TiZn on amorphous ZrO2 / ML-r2SCAN (remark: a learned potential made the glass) / unrelaxed W$_{sep}$: 3.01 J/m2
phosphorene monolayer/aluminum(111) interface / ML-r2SCAN+rVV10 / unrelaxed work of adhesion: 0.70 J/m2
tantalum in titanium at 700 K / ML-r2SCAN / ΔG$_{seg}$ (bulk → GB): -0.21 eV
FeW7 in Fm-3m, (111) surface / ML-r2SCAN / r²SCAN ΔE$_{ads}$(S): -3.15 eV
amorphous Ge57Si15Te28 / ML-r2SCAN+D3 (remark: a learned potential made the glass) / formation energy: 0.03 eV/atom
MgS0.3125Te0.6875/CdS0.4375Se0.5625 on MgSe0.5Te0.5(001) / ML-HSE06 + SOC (remark: this method failed a lab check) / CBO (CdS$_{0.4375}$Se$_{0.5625}$ relative to MgS$_{0.3125}$Te$_{0.6875}$): -1.46 eV
SrVO$_{3}$/InAlAs$_{2}$(001) / ML-r2SCAN / interface energy per unit area: -1.00 J/m2
CsBrO3 in I4cm, temperature: 300 / ML-r2SCAN / lattice contribution to the thermal conductivity at 300 K (directional average, single isotope per element, r2SCAN + BTE): 0.84 W/m·K
Ga2TaIr2 in I4/mmm, (001) surface / ML-r2SCAN / work function: 3.76 eV
a-(Al$_{2}$O$_{3}$)$_{0.314}$(Ta$_{2}$O$_{5}$)$_{0.263}$(SiO$_{2}$)$_{0.305}$(La$_{2}$O$_{3}$)$_{0.119}$ / ML-HSE06 (remark: a learned potential made the glass) / predicted E$_{g}$ (with band tails): 5.17 eV
gadolinium niobate (010)/monoclinic zirconia(110) / ML-r2SCAN+rVV10 with HSE06 band edges (remark: 4f levels left out) / VBO (GdNbO$_{4}$ relative to ZrO$_{2}$): -0.95 eV
spinel Ni$_{2}$GeO$_{4}$ / ML-r2SCAN+U / direction-averaged coefficient of linear thermal expansion (CLTE) at 300 K: 5.8 ×10⁻⁶ K⁻¹
LaRhP(010) in #62 / an ML model of the study of adsorption in HSE06+D4 (starting from r2SCAN's structures) / ΔE_H* (HSE06+D4): -0.72 eV
β-Al$_{1.5}$In$_{0.25}$Ga$_{0.25}$O$_{3}$–β-AlIn$_{0.25}$Ga$_{0.75}$O$_{3}$ heterointerface, coherently strained to (001)-oriented β-Ga$_{2}$O$_{3}$ / an ML model of a dielectric-dependent hybrid + SOC (remark: this method failed a lab check) / CBO (β-AlIn$_{0.25}$Ga$_{0.75}$O$_{3}$ relative to β-Al$_{1.5}$In$_{0.25}$Ga$_{0.25}$O$_{3}$): -0.33 eV
tungsten diboride/AlGaAs$_{2}$(110) / ML-r2SCAN with HSE06 band edges (remark: this method failed a lab check) / n-type Schottky barrier: 0.65 eV
amorphous Ag51Zn49 oxide / ML-r2SCAN+rVV10 (remark: a learned potential made the glass) / mass density: 6.64 g cm⁻³